Estimated by a model fitted to DFT

## film of LaRh2(111) on NdCd(100)
estimated r2SCAN+rVV10 results
work of separation W_sep: 2.81 J m-2

## Fm-3m Ac(100) on I4/mcm Cr5B3(001)
estimated r2SCAN+rVV10 results
work of separation W_sep: 3.47 J m-2

## Hf(0001) on TiB(210) (FeB structure)
estimated r2SCAN+rVV10 results
remark: this method has passed no lab check, and failed one on pairs that react
work of separation W_sep: 3.94 J m-2

## film of TaNi2(001) on Mg(10-11)
estimated r2SCAN+rVV10 results
work of separation W_sep: 3.44 J m-2

## film of ScSe(100) on SrTiO3(100)
estimated r2SCAN+rVV10 results
remark: this method failed a lab check: work of separation
work of separation W_sep: 1.99 J m-2

## Mg(0001) on Ti-ended CaTiO3(010) (orthorhombic perovskite structure)
estimated r2SCAN+rVV10 results
remark: this method failed a lab check: a work of adhesion's change between two substrates
work of separation W_sep: 1.19 J m-2

## film of TiGe2(001) on TaO2(101)
estimated r2SCAN+rVV10 results
work of separation W_sep: 2.2 J m-2

## film of WTe2(001) on W2B(211)
estimated r2SCAN+rVV10 results
work of separation W_sep: 1.26 J m-2

## film of Pt2Te3(0001) on Pd3Sn(100)
estimated r2SCAN+rVV10 results
work of separation W_sep: 1.86 J m-2

## Pb(111) on MgO(001) (rock salt structure)
estimated r2SCAN+rVV10 results
remark: this method failed a lab check: a work of adhesion's change between two substrates
work of separation W_sep: 0.43 J m-2

## Pb(111) on CaWO4(001) (scheelite structure)
estimated r2SCAN+rVV10 results
remark: this method failed a lab check: a work of adhesion's change between two substrates
work of separation W_sep: 0.31 J m-2

## film of CaMg2Sb2(0001) on SrZn2P2(0001)
estimated r2SCAN+rVV10 results
work of separation W_sep: 0.91 J m-2

## film of Hf3Ge2(100) on RbAu(100)
estimated r2SCAN+rVV10 results
remark: this method failed a lab check: work of separation
work of separation W_sep: 1.51 J m-2

## film of SiC2N4(110) on Ag2GeO3(001)
estimated r2SCAN+rVV10 results
work of separation W_sep: 0.73 J m-2

## film of cubic TaN(100) on KMgF3(100)
estimated r2SCAN+rVV10 results
remark: this method failed a lab check: work of separation
work of separation W_sep: 0.62 J m-2

## film of LaMg2(100) on GaS(0001)
estimated r2SCAN+rVV10 results
remark: this method failed a lab check: work of separation
work of separation W_sep: 0.64 J m-2